# ML estimates for possibly hypothetical materials (not calculations)

According to ML-HSE06 hybrid DFT, Al6Fe3Mo2O18 [P4/nbm, #125] has an ion-clamped dielectric constant of 4.39.
At the ML-r2SCAN with HSE06 band edges level, the ZrCu5/AlGaN2(000-1) interface (remark: this method failed a lab check) shows an n-SBH of 1.95 eV.
According to ML-r2SCAN+rVV10, ZnTh5Se4 [C2/m, #12] has a bulk modulus B_0 of 95 GPa.
At the ML-r2SCAN meta-GGA level, the (100) surface of MgCo2S4 [P-4m2] shows an E_surf of 0.76 J/m2.
At the ML-r2SCAN+rVV10 with HSE06 band edges level, single-layer WSSe (Se side down) in contact with Os(0001) (remark: this method failed a lab check) shows an n-SBH of 0.96 eV.
According to ML-r2SCAN meta-GGA, NaAuGa2N4 [P-3m1, #164] (temperature: 300) has a κ_L (avg., isotopically pure, 300 K, r2SCAN-BTE) of 22.8 W/(m·K).
At the ML-HSE06 + spin-orbit coupling level, In0.5Ga0.5As0.9375P0.0625/Si0.46875Ge0.46875Sn0.0625 on AlP0.1875Sb0.8125(110) (remark: this method failed a lab check) shows an E_c(Si0.46875Ge0.46875Sn0.0625) - E_c(In0.5Ga0.5As0.9375P0.0625) of 0.06 eV.
At the ML-r2SCAN meta-GGA level, the (01-2) surface of H2Te3O7 [P-1] shows an E_surf of 0.26 J/m2.
At the ML-r2SCAN meta-GGA level, Y24InRh3O48 [R3m, #160] (remark: without LO-TO splitting) shows a highest optical phonon frequency at Γ of 713 cm-1.
At the ML-r2SCAN+rVV10 level, NaLa3Se5 [C2/m, #12] shows a shear modulus of elasticity of 22.3 GPa.
At the ML model of the study of adsorption in HSE06 (starting from r2SCAN's structures) level, Ta3Be2AlC(211) surface [Fd-3m, #227] shows a HSE06-calculated oxygen adsorption energy ΔE_O of -2.94 eV.
At the ML-HSE06 hybrid DFT level, Ti3S5 [C2/c] shows a formation energy from the elements of -1.58 eV atom⁻¹.
According to ML-r2SCAN+U, MnTi25O52 [I41/a, #88] (remark: without LO-TO splitting) has a highest optical phonon frequency at Γ of 870 cm-1.
According to ML-r2SCAN meta-GGA, the tin–sodium anti-site defect pair in NaLi3Cu2Sn2 [P-4m2, #115] (charge: 0) has an E_f (close antisite pair) of 1.05 eV.
According to ML-RPBE, Mo9Ge(001) surface [P2/m, #10] has a ΔE_H2O* (RPBE) of -0.18 eV.
According to ML-r2SCAN meta-GGA, LaPt4Sn6 [P4/nmm] has a shear modulus of elasticity of 33.4 GPa.
According to ML-r2SCAN+U, hexagonal DyMnO3 [P63cm, #185] (remark: without LO-TO splitting) has a highest optical phonon frequency at Γ of 714 cm-1.
According to ML-r2SCAN meta-GGA, CrTiNbO6 [P-421m, #113] has an estimated band gap of 1.71 eV.
According to ML-HSE06 + spin-orbit coupling, the junction between In0.125Al0.875As0.375P0.625 and In0.3125Al0.6875As0.3125P0.6875 on GaAs(001) (remark: this method failed a lab check) has an E_c(In0.3125Al0.6875As0.3125P0.6875) - E_c(In0.125Al0.875As0.375P0.625) of 0.14 eV.
At the ML-r2SCAN meta-GGA level, Y2Pt3Ru(01-15) surface [R-3m, #166] shows an E_vac − E_F of 3.83 eV.
At the ML-r2SCAN with hybrid band edges level, the Si–a-Al0.9Mg0.1O1.05N0.26 interface (remark: a learned potential made the glass; this method failed a lab check) shows a conduction band offset (Al0.9Mg0.1O1.05N0.26 relative to Si) of 1.27 eV.
At the ML-r2SCAN+rVV10 level, amorphous Si0.64Mg0.36O0.907N0.489 (remark: a learned potential made the glass) shows an E-modulus of 135 GPa.
At the ML-r2SCAN+rVV10 level, Na3AlTe3 [Cmc21, #36] (at 300 kelvin) shows a phonon thermal conductivity of the isotopically pure crystal of 0.60 W/(m·K).
At the ML-HSE06 hybrid DFT level, the fluorine self-interstitial in Sc2CF2 [P21, #4] (remark: further charges may be stable) shows an E(0/-) - E_VBM of 0.56 eV.